Machine-learning estimates, not calculations

formula  space group  case  theory  remark  result
HfO2  Pca2_1  Na replacing Hf adjacent to W replacing Hf (Na_Hf–W_Hf)  surrogate HSE06  shallow levels aren't counted  (2-/3-) thermodynamic transition level above the valence band edge 4.12 eV
HfZrO4  Pc  Ca on Hf's site next to W on Hf's site, an ordered alloy  ML-predicted HSE06  -  Eb (energy cost of separating the pair) for Ca_Hf′′ + W_Hf′′′ → (Ca_Hf–W_Hf)′′′′′ -0.69 eV